Formula  Symmetry  Case  Method  VBM depth below vacuum [eV]
orthorhombic Ca₂GeO₄  Cmc2₁, no. 36  (100) surface plane, from the bulk band edges  ML-HSE06 hybrid DFT  5.24
tetragonal SrCo₂(AsO₄)₂  I4̄, no. 82  (110) surface plane, from the bulk band edges  ML-r2SCAN+U  6.85
Zr(C2O4)2·2H2O  C2/c  (10-1) surface, from the bulk band edges  ML-HSE06 hybrid DFT  8.32
triclinic Ba₃HfSe₅  P1̄, no. 2  (11̄2) surface plane, from the bulk band edges  ML-r2SCAN+rVV10  4.47
rhombohedral PdSrO₂  R3̄m, no. 166  (101̄4) surface plane, from the bulk band edges  ML-r2SCAN meta-GGA  3.93
triclinic KCuZr₂F₁₁  P1̄, no. 2  (011) surface plane, from the bulk band edges  ML-HSE06 hybrid DFT  9.35
orthorhombic CaCu₂O₃  Pnma, no. 62  (010) surface plane, from the bulk band edges  ML-HSE06 hybrid DFT  5.65
Sr(NH3)(MnH4)2  Pnma  (001) surface, from the bulk band edges  ML-r2SCAN meta-GGA  4.26
rhombohedral Ba₃CaZn₂O₆  R3c, no. 161  (112̄0) surface plane, from the bulk band edges  ML-r2SCAN meta-GGA  3.41
rhombohedral Bi₃Mg₂Nb₃O₁₄  R3̄m, no. 166  (112̄0) surface plane, from the bulk band edges  ML-r2SCAN meta-GGA  5.73
tetragonal Cd₄TeSeS₂  I4̄2m, no. 121  (102) surface plane, from the bulk band edges  ML-HSE06 hybrid DFT  6.21
orthorhombic BaScAuTe₂S  Cmcm, no. 63  (011) surface plane, from the bulk band edges  ML-r2SCAN+rVV10  4.93
tetragonal ordered AlSb₀.₅P₀.₅  I4̄2d, no. 122  (110) surface plane, from the bulk band edges  ML-HSE06 hybrid DFT  5.60
trigonal AgV₃O₈  P3̄m1, no. 164  (0001) surface plane, from the bulk band edges  ML-HSE06 hybrid DFT  6.97
ZnGa2SiN4  I-42m  (102) surface, from the bulk band edges  ML-r2SCAN meta-GGA  6.31
tetragonal CsK₂SiF₇  P4/mbm, no. 127  (310) surface plane, from the bulk band edges  ML-HSE06 hybrid DFT  7.54